At the ML-r2SCAN+rVV10 level, Cs<sub>2</sub>YNpSe<sub>4</sub> [P2/m] shows an electron band mass of 0.46 mₑ. At the ML-r²SCAN level, the (0001) LaHf<sub>2</sub> surface [P6/mmm] shows a specific surface energy of 1.25 J/m2. At the ML-r²SCAN level, KHoBeF<sub>6</sub> [P2<sub>1</sub>/m] shows an effective mass of holes of 12.1 mₑ. At the ML-r2SCAN with hybrid band edges level, amorphous B0.8Be0.2O1.4 on 4H-SiC (remark: a learned potential made the glass; this method failed a lab check) shows an electron barrier height of 3.30 eV. At the ML-r²SCAN level, Zn<sub>2</sub>Si<sub>2</sub>AsP<sub>3</sub> [C2] shows an electron band mass of 0.38 mₑ. At the ML-r²SCAN level, amorphous SiO2/HfO2 with an oxide layer of 50% Nb and 50% W (remark: a learned potential made the glass; this method failed a lab check; the HfO2 is largely crystalline) shows a shift in threshold voltage of -0.215 V. According to ML-r2SCAN+rVV10, Cd<sub>2</sub>GeTe<sub>4</sub> [P-42m] has an electron band mass of 0.256 mₑ. At the ML-HSE level, Gd<sub>2</sub>YTiO<sub>6</sub> [Fm-3m] shows an estimated band gap of 1.96 eV. According to ML-r²SCAN, the (211) Hf<sub>3</sub>S<sub>4</sub> surface [Fd-3m] has a work function of 3.86 eV. According to ML-r²SCAN, Sc<sub>2</sub>GeS<sub>4</sub> [C2/m] has a B<sub>0</sub> of 59 GPa. According to ML-r2SCAN+rVV10, C<sub>16</sub>H<sub>4</sub>N<sub>4</sub>Cl<sub>4</sub> [P-1] has an E<sub>form</sub> of 0.11 eV per atom. According to ML-r2SCAN+rVV10, the P–Li exchange defect in LiCaP [P6<sub>3</sub>mc] (charge: 0) has a formation energy of a close antisite pair of 4.41 eV. At the ML-r2SCAN+D3 level, Ga<sub>21</sub>Ge<sub>10</sub>Se<sub>69</sub> glass (remark: a learned potential made the glass) shows an estimated band gap E<sub>g</sub> excluding band-tail states of 1.56 eV. At the ML-r2SCAN with HSE06 band edges level, Cl on O's site in BaZn2(AsO4)2 [P21/c] (in the growth that favours it most) (remark: further charges may be stable) shows a midgap formation energy of 1.30 eV. According to ML-r2SCAN+rVV10, Sb<sub>2</sub>Se<sub>2</sub>S in bilayer form (remark: this method failed a lab check) has a reversible work of separation per unit interface area of 0.297 J/m2. At the ML-r²SCAN level, ScMgCu [P-62m] shows an E<sub>form</sub> of -0.14 eV per atom. According to ML-r²SCAN, the (110) surface of FeSiO3 [C2/c] has an ionization potential of 4.69 eV. According to ML-r2SCAN with hybrid band edges, the amorphous Tm<sub>0.9</sub>La<sub>0.1</sub>O<sub>1.5</sub>/GaN interface (remark: a learned potential made the glass; this method failed a lab check; 4f levels left out) has an electron barrier height of 1.44 eV. According to ML-r2SCAN+rVV10, MgInAs [R-3m] has an estimated band gap of 0.00 eV. According to ML-r²SCAN, TiV4NiGa2 [R-3m] has an E<sub>form</sub> of -0.28 eV per atom. At the ML-r²SCAN level, the (010) ZnCd<sub>2</sub>Te<sub>3</sub> surface [Cc] shows a specific surface energy of 0.28 J/m2. At the ML-r²SCAN level, Nb<sub>3</sub>Ta<sub>8</sub>Si [P3m1] shows a plasma energy ħω_p of 2.66 eV. At the ML-HSE06 with spin–orbit coupling level, Hg0.25Zn0.75Se/ZnSe on InP(110) (remark: this method failed a lab check) shows a barrier height for electrons going from Hg<sub>0.25</sub>Zn<sub>0.75</sub>Se to ZnSe of 0.43 eV. According to ML-r²SCAN, Ta<sub>3</sub>Cu<sub>4</sub>Ge<sub>5</sub>Pt<sub>3</sub> [C2/c] has a plasma energy ħω_p of 2.40 eV. According to ML-r2SCAN+rVV10, the (0001) surface of RbSmS2 [R-3m] (from the bulk band edges) (remark: 4f levels left out) has an ionization potential of 2.06 eV. According to ML-r²SCAN, the (001) Mo<sub>2</sub>Pd<sub>7</sub>Sn<sub>3</sub> surface [I4/mmm] has a work function of 4.52 eV. According to ML-GW (G₀W₀@r2SCAN), LiY<sub>2</sub>AgS<sub>4</sub> [Cmcm] has an estimated band gap of 2.76 eV. According to ML-r2SCAN+rVV10, the (110) surface of K3VTe4 [I-43m] has an ionization potential of 4.05 eV. According to ML-r2SCAN+rVV10, 63La<sub>2</sub>O<sub>3</sub>·37Ta<sub>2</sub>O<sub>5</sub> glass (remark: a learned potential made the glass) has a formation energy per atom of -3.55 eV per atom. At the ML-r²SCAN level, Cr<sub>7</sub>Si<sub>4</sub> [Cm] shows a G of 97 GPa. At the ML-HSE06 on a learned potential's paths level, Dy<sub>i</sub> migration in Dy<sub>3</sub>YO<sub>6</sub> [R-3] (ion charge: 3, path: the easiest) shows a diffusion barrier of 1.52 eV. According to ML-r²SCAN, Ni3Cu on amorphous HfSiO4 (remark: a learned potential made the glass) has a work of separation W<sub>sep</sub> without relaxation of 1.01 J/m2.